Crystal	Space group	System	Theory	Remark	Result
tetragonal Sr4P2O(001) with a cubic MgSe2(100) overlayer	-	-	ML-r2SCAN+rVV10 with HSE06 band edges	-	valence offset (film less substrate) -0.65 eV
monolayer PtS2 in contact with Ru(10-11)	-	-	ML-r2SCAN+rVV10	-	unrelaxed work of separation 2.52 J/m²
BaNb2O6	P-31m	neutral Nb vacancy, Nb-rich	ML-r²SCAN	-	formation energy 14.34 eV
LiNa2AsS4	I-42m	-	ML-r²SCAN	-	mean linear thermal expansion at 300 K 29.3 ppm/K
β-Ga2O3/β-AlxIn1−xGaO3 (x = 0.5) heterojunction (substrate: β-Ga2O3(−201))	-	-	an ML model of a dielectric-dependent hybrid + spin-orbit coupling	this method failed a lab check	electron barrier from the first layer into the second 0.11 eV
YSc5Mg6	Immm	-	ML-r²SCAN	-	bulk modulus 49.5 GPa
Cu2Zr14Hf12N27	Cmcm	-	ML-r²SCAN	-	plasma frequency 3.19 eV
CuZn(110) on top of Nb2O5(100)	-	-	ML-r2SCAN+rVV10 with HSE06 band edges	-	electron barrier 0.33 eV
Ga3MnY3	C2/m	-	ML-r²SCAN	-	plasma frequency 1.69 eV
a-Dy0.8Al0.2O1.5/4H-SiC stack	-	-	ML-r2SCAN with hybrid band edges	a learned potential made the glass; this method failed a lab check; 4f levels left out	electron barrier 0.20 eV
C32H28F6N8O4Zn	P-1	-	ML-HSE	-	predicted band gap 4.57 eV
TcZr7O16	P1	zirconium diffusion via vacancies, ion charge: 3, path: the easiest	ML-r2SCAN on a learned potential's paths	-	migration barrier 3.09 eV
Cr6ZnMg5	P6/mmm	(0001) surface	ML-r²SCAN	-	adsorption energy of Cl by r2SCAN -2.35 eV
Os(0001) on top of NaF(110)	-	-	ML-r2SCAN+rVV10	this method failed a lab check	work of separation 0.60 J/m²
Tutton salt Tl2Mg(SO4)2·6H2O	-	-	ML-r²SCAN	-	electronic permittivity 2.60
RuAlBa2O6	Fm-3m	pair of Al_Ru and Ru_Al antisite defects, charge: 0	ML-r²SCAN	-	energy to exchange two nearby atoms 1.10 eV